Machine-learning estimates, not calculations

Crystal	Symmetry	Case	Theory	Migration barrier [eV]
cubic yttrium aluminum oxide Y3Al5O12	Ia-3d	vacancy-mediated iodine diffusion on the oxygen sublattice, garnet, q=+1	estimated r²SCAN	3.81